Approximate values from a learned model for possibly hypothetical materials:

Q: What does ML-r2SCAN give for La6Cu3S14 [P3]?
A: The formation energy per atom is -1.72 eV/atom.

Q: What does ML-r2SCAN give for tetragonal O12 Rh4 Sr1 V2 [No. 87]?
A: The formation energy per atom is -1.78 eV/atom.

Task: estimate the ML-r2SCAN result for monoclinic C1 Se3 Zr6 [No. 14].
Answer: formation energy per atom -1.11 eV/atom

Q: What does ML-r²SCAN+rVV10 give for tetragonal Cl10 Na4 Ti3 [No. 139]?
A: The formation energy per atom is -1.97 eV/atom.